ML estimates for materials that may not exist.

| formula | theory | remark | work of separation [J/m²] |
|---|---|---|---|
| cubic niobium monoxide (100) on Nowotny–Juza lithium zinc phosphide (110) | ML-r2SCAN+rVV10 | this method failed a lab check | 2.1 |
| 3C-Ag(111) on antifluorite beryllium carbide (111) | ML-r2SCAN+rVV10 | this method failed a lab check | 1.0 |
| P21/m MoTe2(001) on Fm-3m La(100) | ML-r2SCAN+rVV10 | this method failed a lab check | 1.7 |
| Fm-3m KI(100) on I41/a ZrGeO4(112) | ML-r2SCAN+rVV10 | this method failed a lab check | 0.6 |
| Pn-3m SiC2N4(110) on Fm-3m SrF2(111) | ML-r2SCAN+rVV10 | this method failed a lab check | 0.4 |
| P63/mmc PtSb(10-10) on C2/m MgV2O6(001) | ML-r2SCAN+rVV10 | this method failed a lab check | 0.3 |
| GdFeO3-type SRO(100) on cubic carbon(111), lattice match 2 | ML-r2SCAN+rVV10 | this method failed a lab check | 4.2 |
| cubic pyrochlore calcium pyrotantalate (110) on wurtzite-derived Mg2PN3(100) | ML-r2SCAN+rVV10 | this method failed a lab check | 1.2 |
| Cmcm YSi(010) on P43212 ZnP2(001) | ML-r2SCAN+rVV10 | this method failed a lab check | 1.3 |
| Pm-3m LuMg(100) on R-3m CuCrO2(11-20) | ML-r2SCAN+rVV10 | this method failed a lab check | 3.3 |
| monoclinic germanium disulfide (001) on hexagonal vanadium phosphide (10-10) | ML-r2SCAN+rVV10 | this method failed a lab check | 0.4 |
| tetragonal CoPt(001) on anti-ThCr2Si2-type La2BiO2(103), lattice match 2 | ML-r2SCAN+rVV10 | this method failed a lab check | 2.0 |